Calculated results with some random noise added

{"formula": "monoclinic HfO2", "case": "complex of F substituting for O and a Hf vacancy", "xc": "approximate HSE06", "remark": "the host may rearrange around F_O–v_Hf(0); the host may rearrange around v_Hf(0)", "E_B (neutral) [eV]": 4.37}